Approximate values from a learned model for materials that may not exist

We ran ML-r2SCAN with HSE06 band edges on the S(O) defect in tetragonal PTO (PbTiO3) (space group P4mm) (remark: further charges may be stable) and found that its (0/+1) thermodynamic transition level above the valence band edge is 0.5 eV.

When orthorhombic TiGa23Al8Sb32 (space group Cmm2) is calculated with ML-r2SCAN+rVV10, the heat of formation is -0.2 eV/atom.

We ran ML-r2SCAN+rVV10 on monoclinic GaCu4ICl12 (space group C2/m) and found that its electron band mass is 7 m_0.

When the cubic Ra2UPuO6 (1 1 0) surface (space group Fm-3m) is calculated with ML-r2SCAN, the E_vac − E_VBM is 2.7 eV.

When orthorhombic BaRhC2 (space group Amm2) is calculated with ML-HSE06, the predicted bandgap is 0.0 eV.

We ran ML-r2SCAN on the neutral Vac(Ag) defect in tetragonal Zr3Ag2 (space group P4/mbm) (Ag-rich conditions) and found that its formation enthalpy is 1.4 eV.

We ran ML-r2SCAN+D3 on amorphous Ge10Si8S74Se8 (remark: a learned potential made the glass) and found that its predicted band gap (tail states excluded) is 2.4 eV.

We ran ML-r2SCAN on monoclinic Ag3TeS3 (space group P21/m) and found that its bulk modulus B_0 is 35 GPa.

We ran ML-r2SCAN+D3 on amorphous Ge66Si5Se24S5 (remark: a learned potential made the glass) and found that its predicted band gap (tail states excluded) is 1.3 eV.

We ran ML-r2SCAN on orthorhombic Al5Ge (space group Cmmm) and found that its plasma energy is 9.9 eV.

When monoclinic MgTiSi3Ni3Ru (space group C2/m) is calculated with ML-r2SCAN, the heat of formation is -0.6 eV/atom.

When monoclinic La2Al3PdPb3W2 (space group Pm) is calculated with ML-r2SCAN, quasi-harmonic to first order, the direction-averaged linear expansion coefficient α_L(300 K) computed with the r2SCAN functional is 10 ppm/K.

When C8H14Cl4CaN4S2 (space group P-1) is calculated with ML-r2SCAN+rVV10, the electron band mass is 6 m_0.

We ran ML-r2SCAN+rVV10 on CoGe3P5 (space group P4/nmm) and found that its heat of formation is -0.1 eV/atom.

When a film of R-3m YOF(0001) on P63/mmc InGaO3(10-12) is calculated with ML-r2SCAN+rVV10 (remark: this method failed a lab check), the work of separation W_sep is 1.1 J/m².

We ran ML-r2SCAN on Mo4W12NO37 (space group Fm-3) and found that its electron-phonon resistivity at 300 K is 46 micro-ohm cm.

We ran ML-HSE06 on rhombohedral Hg3(NO3)2 (space group R-3c) and found that its high-frequency dielectric constant ε_∞ is 3.7.

We ran ML-r2SCAN+rVV10 on the orthorhombic Cu2O(NO3)F (1 3 1) surface (space group Fdd2) and found that its E_surf is 0.5 J/m².

We ran ML-r2SCAN on the orthorhombic Y2TiCo2 (0 1 1) surface (space group Immm) and found that its E_surf is 1.4 J/m².

When amorphous Al45B24Si21Ca10 oxide is calculated with ML-r2SCAN+rVV10 (remark: a learned potential made the glass), the Young's modulus E is 80 GPa.

When Ca5Ag3/AlGaAs2(001) is calculated with ML-r2SCAN, the specific interfacial energy is -1.3 J/m².

When monoclinic YLuZnSe4 (space group Cm) is calculated with ML-r2SCAN, the r2SCAN high-frequency relative permittivity is 6.6.

We ran ML-r2SCAN+U on the (011) surface of MgGa2O4 (space group Imma) (from the bulk band edges) and found that its E_vac − E_VBM is 5.7 eV.

When the monoclinic Zr4CuMn4 (1 0 -1) surface (space group C2/m) is calculated with ML-r2SCAN, the electron work function is 3.5 eV.